Learned estimates of DFT results.

ML-DFT (r2SCAN) run on CoIrPd6 in I4/mmm finished: formation energy = 0.04 eV/atom
ML-DFT (r2SCAN) run on Hf in P6_3/mmc, dilute Mn solute finished: heat of solution from its element = 0.42 eV